Surrogate-model predictions

We ran ML-estimated r2SCAN+rVV10 on Im-3m Mo(111) on I41md NbP(103) and found that its work of interfacial separation is 3.59 J/m2.